Output of a DFT surrogate for real and hypothetical materials

formula, space group, case, functional, remark, result
KLi2TaSi4O12, C2, -, ML-HSE06 hybrid DFT, -, predicted bandgap 6.43 eV
amorphous Te51Pb37La12 oxide, -, -, ML-r2SCAN with HSE06's shift, a learned potential made the glass; this method failed a lab check, predicted Tauc gap 3.46 eV
R-3m Ge4As2Te7(0001) on P2/c ScTaO4(110), -, -, ML-r2SCAN+rVV10, this method failed a lab check, separation work 0.34 J/m2
V2WO8, Cm, "interstitial H, in the growth that favours it most", ML-r2SCAN with HSE06 band edges, further charges may be stable, energy of defect formation with the Fermi level at the gap centre -0.85 eV
triclinic Hf15NbO32 (1-10) surface, P1, from the bulk band edges, ML-r2SCAN meta-GGA, -, VBM depth below vacuum 3.94 eV
monoclinic Cu2MnSnTe2S2, C2, -, ML-r2SCAN meta-GGA, -, electron band mass 0.175 mₑ
RbIn2GaAg2Te5, Pnma, -, ML-r2SCAN+rVV10, without LO-TO splitting, highest optical phonon frequency at Γ 218 1/cm
TcW on amorphous HfO2, -, -, ML-r2SCAN meta-GGA, a learned potential made the glass, W_sep (unrelaxed) 2.76 J/m2
tetragonal Na2CaO2 (101) surface, I4/mmm, from the bulk band edges, ML-r2SCAN meta-GGA, -, VBM depth below vacuum 3.03 eV
Sc2TiZnC, P4/mmm, "C migration by the interstitial mechanism, path: the easiest", ML-r2SCAN on a learned potential's paths, -, E_m 1.28 eV
trigonal Cs6Se2S, P-31m, -, ML-r2SCAN+rVV10, -, formation energy from the elements -1.25 eV/atom
monoclinic Ba5U2Te6S3, P2_1/c, -, ML-r2SCAN and r2SCAN+rVV10, -, ε_inf 6.82